Surrogate-model predictions

{"formula": "Pcca BiGaO3(100) grown on I-42d SiO2(110)", "xc": "ML-predicted r2SCAN+rVV10", "work of separation [J/m2]": 2.23}
{"formula": "Pm-3m YB6(110) grown on Pm-3m Ti3AlC(100)", "xc": "ML-predicted r2SCAN+rVV10", "work of separation [J/m2]": 4.29}
{"formula": "P-3m1 Ta2C(01-11) grown on Pm-3m TiRu(110)", "xc": "ML-predicted r2SCAN+rVV10", "work of separation [J/m2]": 4.17}
{"formula": "P63/mmc Hf3Al3C5(0001) on P63/mmc Tl(10-11)", "xc": "ML-predicted r2SCAN+rVV10", "work of separation [J/m2]": 1.63}
{"formula": "R-3m BaGeF6(01-12) on P3121 GeO2(01-11)", "xc": "ML-predicted r2SCAN+rVV10", "work of separation [J/m2]": 1.34}
{"formula": "Fm-3m LaH2(111) on Cmcm TiSi2(010)", "xc": "ML-predicted r2SCAN+rVV10", "work of separation [J/m2]": 2.38}
{"formula": "Hf(0001)/YF3(111) interface", "xc": "ML-predicted r2SCAN+rVV10", "remark": "this method failed a lab check: a work of adhesion's change between two substrates", "work of separation [J/m2]": 1.3}
{"formula": "I41md NbAs(101) on P4/nmm TaMoN(001)", "xc": "ML-predicted r2SCAN+rVV10", "work of separation [J/m2]": 1.48}
{"formula": "P4/nmm Ta2Se(001) on P213 PtAl(100)", "xc": "ML-predicted r2SCAN+rVV10", "work of separation [J/m2]": 0.9}
{"formula": "P63/mmc V2AlC(0001) grown on P6222 NbSi2(10-11)", "xc": "ML-predicted r2SCAN+rVV10", "work of separation [J/m2]": 4.55}
{"formula": "Sb(0001)/TiAl-terminated Ti3AlC(111) interface", "xc": "ML-predicted r2SCAN+rVV10", "remark": "this method has passed no lab check, and failed one on pairs that react", "work of separation [J/m2]": 1.89}
{"formula": "Pa-3 PtP2(100) grown on R-3m CuGaO2(01-12)", "xc": "ML-predicted r2SCAN+rVV10", "work of separation [J/m2]": 1.14}
{"formula": "Ru(0001)/YTaO4(010) interface", "xc": "ML-predicted r2SCAN+rVV10", "remark": "this method failed a lab check: a work of adhesion's change between two substrates", "work of separation [J/m2]": 1}
{"formula": "Fm-3m Ag(100) on Pnnm CaCl2(110)", "xc": "ML-predicted r2SCAN+rVV10", "remark": "this method failed a lab check: work of separation", "work of separation [J/m2]": 0.41}
{"formula": "R-3m Sr2NBr(0001) grown on P42/mmc PtS(100)", "xc": "ML-predicted r2SCAN+rVV10", "work of separation [J/m2]": 0.48}
{"formula": "I4/mcm V5Si3(110) grown on Fd-3m LaRh2(110)", "xc": "ML-predicted r2SCAN+rVV10", "work of separation [J/m2]": 4.18}
{"formula": "P63/mmc NiSb(10-10) grown on P4/mbm Ta3B2(100)", "xc": "ML-predicted r2SCAN+rVV10", "work of separation [J/m2]": 2.72}
{"formula": "P-3m1 Zr5Te6(11-20) grown on P4/mbm Hf3Si2(110)", "xc": "ML-predicted r2SCAN+rVV10", "work of separation [J/m2]": 2.76}
{"formula": "Pm-3m YMg(110) on R-3m LaCuO2(11-20)", "xc": "ML-predicted r2SCAN+rVV10", "remark": "this method failed a lab check: work of separation", "work of separation [J/m2]": 1.47}
{"formula": "Cmmm Ta5B6(010) grown on Cmc21 WP2(010)", "xc": "ML-predicted r2SCAN+rVV10", "work of separation [J/m2]": 3.02}
{"formula": "I4/mcm Zr2Ni(101) grown on Fm-3m LiCl(100)", "xc": "ML-predicted r2SCAN+rVV10", "remark": "this method failed a lab check: work of separation", "work of separation [J/m2]": 0.64}
{"formula": "Pnma MoO3(100) on I-42d CaGeN2(001)", "xc": "ML-predicted r2SCAN+rVV10", "work of separation [J/m2]": 2.28}
{"formula": "F-43m ZnTe(100) grown on Fm-3m CaO(100)", "xc": "ML-predicted r2SCAN+rVV10", "work of separation [J/m2]": 0.56}
{"formula": "Pm-3m TiTc(110) grown on P4/mbm Mo3B2(110)", "xc": "ML-predicted r2SCAN+rVV10", "work of separation [J/m2]": 6.62}